Tc2Mo2C (space group R-3m, No. 166); ML-r2SCAN meta-GGA; wavelength of the reflectance dip: 497 nm
Al2Zr5Sb6 (space group Pbam, No. 55); ML-r²SCAN+rVV10; calculated density: 7.0 g cm⁻³
CaRhAuGa2 (space group P4/nmm); ML-r2SCAN meta-GGA; cohesive energy E_c including the spin-orbit interaction: 4.0 eV per atom
AuCu6Ti3Ca6Ba3 (space group Pm, No. 6); ML-r2SCAN meta-GGA; Young modulus: 34 GPa
InNi3Ti2 (space group P21/m); ML-r2SCAN meta-GGA; D(E_F): 0.55 per eV per atom
Ca2NH (space group R-3m), interstitial N; ML-DD-RSH-CAM (remark: further charges may be stable); (0/+) thermodynamic transition level below the conduction band edge: 2.0 eV
Zn2VO5H (space group P-1, No. 2); ML-r2SCAN meta-GGA; predicted a_V (lowest direct gap): 2.3 eV
Au2Cu8Al7Mn2 (space group Pmm2, No. 25); ML-r2SCAN meta-GGA; worst-axis ρ_0λ: 35 ×10⁻¹⁶ Ω m²
ZnRu5V4 (space group R-3m, No. 166); ML-r2SCAN meta-GGA; smallest principal plasma frequency: 1.9 eV
Zn4Zr3HfB2SeN10 (space group P3m1, No. 156); ML-r2SCAN meta-GGA; calculated density: 6.2 g cm⁻³
AuRuNi3MgLa2 (space group Fm-3m, No. 225), neutral Ni vacancy; ML-r2SCAN meta-GGA; net moment change per monovacancy (ΔM_vac): 0.00 Bohr magnetons
Ga3CaSr (space group Cmcm, No. 63); ML-r2SCAN meta-GGA; solar-weighted absorptance of an optically thick sample: 50 %